Surrogate-model predictions

ML-predicted r²SCAN+rVV10 predicts that P6$_3$/mmc Ti$_2$InN(0001) covered by P$\bar{6}$m2 TaN(10$\bar{1}$1) has a work of separation of 4.54 J m-2.

ML-predicted r²SCAN+rVV10 predicts that P63/mmc Tc(0001) on Fm-3m Pt(100) has a work of separation of 5.22 J m-2.

ML-predicted r²SCAN+rVV10 gives Fm$\bar{3}$m NaCl(100) covered by Pm$\bar{3}$n Mo$_3$Si(110) (remark: this method failed a lab check: work of separation) a work of separation of 0.73 J m-2.

ML-predicted r²SCAN+rVV10 gives Fm$\bar{3}$m LiBr(100) covered by I$\bar{4}$2d ZnGeP$_2$(110) a work of separation of 0.33 J m-2.

ML-predicted r²SCAN+rVV10 predicts that C2/c BiO$_2$(111) covered by Fd$\bar{3}$m Si(111) has a work of separation of 5.3 J m-2.

ML-predicted r²SCAN+rVV10 predicts that P6$_3$/m Ti$_3$Se$_4$(10$\bar{1}$0) covered by I4/mcm Nb$_5$Si$_3$(110) has a work of separation of 1.93 J m-2.

ML-predicted r²SCAN+rVV10 predicts that P6/mmm NbAu$_2$(10$\bar{1}$0) covered by Fddd TiSi$_2$(001) has a work of separation of 4.15 J m-2.

ML-predicted r²SCAN+rVV10 gives C2/m Ni3Sn4(20-1) on P21/m NbSe3(001) a work of separation of 0.93 J m-2.

ML-predicted r²SCAN+rVV10 predicts that P2$_1$/m Pt$_6$Si$_5$(001) covered by P2$_1$/m Ir$_4$Si$_5$(100) has a work of separation of 3.35 J m-2.

ML-predicted r²SCAN+rVV10 gives Pm-3m YbIn(110) on Pm-3m TaIr3(100) a work of separation of 3.85 J m-2.

ML-predicted r²SCAN+rVV10 predicts that Fmmm Cs2P3(100) on P42/nmc ZrO2(100) has a work of separation of 0.58 J m-2.

ML-predicted r²SCAN+rVV10 predicts that P-3m1 PtSe2(0001) on P63/mmc Ru(10-10) has a work of separation of 2.13 J m-2.

ML-predicted r²SCAN+rVV10 predicts that Cmcm TiSi$_2$(021) covered by Cmc2$_1$ WP$_2$(111) has a work of separation of 2.46 J m-2.

ML-predicted r²SCAN+rVV10 gives Pm$\bar{3}$m LuPd(110) covered by P6$_3$/mmc NiAs(10$\bar{1}$1) a work of separation of 2.84 J m-2.

ML-predicted r²SCAN+rVV10 gives Pm$\bar{3}$m ThRh$_3$(100) covered by Pnma Ir$_2$Si(001) a work of separation of 4.45 J m-2.

ML-predicted r²SCAN+rVV10 gives Fm$\bar{3}$m Au(111) covered by Pm$\bar{3}$m NdCd(111) a work of separation of 2.71 J m-2.